Machine-learning estimates, not calculations

## P6/mmm YB2(10-11) on I4/mcm Mo5Si3(100)
ML-estimated r2SCAN+rVV10 results
work of separation: 3.56 J/m²

## Fd-3m ZrW2(110) on Ama2 Sr2GeSe4(100)
ML-estimated r2SCAN+rVV10 results
remark: this method failed a lab check: work of separation
work of separation: 2.38 J/m²

## orthorhombic Sr3GeO (100) with a rhombohedral Ba3W2O9 (01-12) overlayer
ML-estimated r2SCAN+rVV10 results
work of separation: 0.8 J/m²

## orthorhombic BaAg2 (121) with an α-Ta (110) overlayer
ML-estimated r2SCAN+rVV10 results
work of separation: 2.02 J/m²